* Ba3Sr6Ca18Ag2Bi3Pd3 (Pmm2): ML-r²SCAN resistivity times mean free path along best axis 43.0 ×10⁻¹⁶ Ω m²
* Sr4Tb2Fe5Pd3 (Cm): ML-r²SCAN resistivity times mean free path along best axis 25.4 ×10⁻¹⁶ Ω m²